Approximate values from a learned model for known or invented materials (not first-principles results)

compound & symmetry & case & theory & remark & result \\
\hline
Ni7 O8 V1 & Fm$\bar{3}$m & - & ML-r2SCAN+U+rVV10 & - & magnetic energy difference ΔE = E$_{other}$ − E$_{FM}$ (lowest-energy other order) -97 meV per magnetic atom \\
H6 Sr2 Te1 Y1 & P6$_{3}$/mmc & T/K = 300 & ML-r2SCAN+U & - & heat-capacity-weighted anharmonic phonon linewidth as a percentage of frequency 3.4 \\
Cu2Pd3C4 & C2 & - & ML-r2SCAN+rVV10 & - & spin polarization ratio at the Fermi energy (absolute value) 5 % \\
Ba3 Cd1 F16 Mg4 & Cm & - & ML-r2SCAN & - & highest LO phonon frequency at Γ 571 1/cm \\
MoP in contact with ZnTe (001) & - & - & ML-r2SCAN with HSE06 band edges & this method failed a lab check & Φ$_{Bp}$ 0.6 eV \\
Se1 Tb2 Te2 & R$\bar{3}$m & - & ML-r2SCAN+rVV10 and r2SCAN & - & effective LO phonon energy ħω_LO 20 meV \\
Ag5 F2 S1 & Cm & - & ML-r2SCAN & - & elastic tensor component C$_{13}$ 65 GPa \\
Ca1 Ga1 Ge1 In1 S1 Se1 & P$\bar{1}$ & - & ML-r2SCAN+rVV10 and r2SCAN & - & frequency of the highest polar LO mode 357 1/cm \\
As2 Cu1 Nb2 V2 & I4/m & - & ML-r2SCAN & - & site magnetic moment (max.) 0.7 μ_B \\
C$_{27}$H$_{41}$PO$_{8}$S & P1 & - & ML-r2SCAN+rVV10 shifted to the HSE06 gap & - & energy at which direct absorption first reaches 10 per micrometre 5.5 eV \\
Fe1 La1 O6 W1 & P$\bar{3}$1c & (10$\bar{1}$2) slab, from the bulk band edges & ML-HSE06 & - & CBM depth below vacuum 4.1 eV \\
Al3 Ti2 & C2/m & - & ML-r2SCAN & - & Young's modulus (Y) 196 GPa \\
As1 Ba1 Sb1 Zn2 & P4/nmm & - & ML-r2SCAN & - & hyperbolic bandwidth 0.43 eV \\
TiN(001) on Si2N2O(010) (sinoite structure) & - & - & ML-r2SCAN+rVV10 & - & equilibrium interfacial distance d$_{0}$ 2.1 Å \\
LaHf2Au9 & P4/mmm & - & ML-r2SCAN & - & lateral contraction ratio ν 0.41 \\
Ag1 I1 Na2 O2 & Cmcm & - & ML-r2SCAN+rVV10 & - & energy offset of the second conduction band from the first 0.5 eV \\